Machine-learning estimates, not calculations

surrogate HSE06 gives Li in an interstitial position next to a Br dopant on an O site in wurtzite ZnO (space group P6<sub>3</sub>mc, No. 186) a binding energy of the complex for Br<sub>O</sub><sup>1+</sup> + Li<sub>i</sub><sup>1+</sup> → (Br<sub>O</sub>–Li<sub>i</sub>)<sup>2+</sup> (positive = bound) of -0.36 eV. ML-predicted r2SCAN gives Ti migration by the interstitial mechanism in C (space group Fd-3m) (diamond-cubic, charge +1) a migration barrier of 2.11 eV.